# Estimates from a network trained on simulations (not simulated directly)

With ML-r²SCAN, we obtain for PdGe on Ga2AsP(110) an interface energy of 0.9 J/m².
Calculations on MgEr on GaN(000-1) with ML-r²SCAN yield an interface energy of -1.4 J/m².
Calculations on Y3Ge5 on O-terminated diamond(110) with ML-r²SCAN yield an interface energy of -2.7 J/m².
Calculations on the TaPd2/SiGe (110) contact with ML-r²SCAN yield an interface energy of 0.2 J/m².